Formula	Symmetry	Theory	Young's modulus (Y) [GPa]
K3SbSe4	I-43m	ML-r2SCAN meta-GGA	16